Surrogate-model predictions

wurtzite AlN, first-neighbour pair formed by the Re-on-Al substitution and the V_Al defect by ML-estimated HSE06 => energy gain upon Re_Al(+1) + v_Al(-3) → Re_Al–v_Al(-2) 2.08 eV
CuAu-I ordered InGaAs2, C on the As sublattice as a nearest neighbour of one Ti atom in place of a host Ga atom, an ordered alloy by estimated HSE06 => binding energy (attraction positive) for C_As(-1) + Ti_Ga(+1) → C_As–Ti_Ga(0) 0.41 eV
MgO (Fm-3m), B on Mg's site next to K on Mg's site by surrogate HSE06 => binding energy (positive if they attract) (Fermi level at the conduction band's bottom) 0.4 eV
bixbyite In2O3, one Cl atom in an interstitial position directly beside the Li_i defect by ML-estimated HSE06 => reaction energy gain for Cl_i(+1) + Li_i(+1) → Cl_i–Li_i(+2) -0.11 eV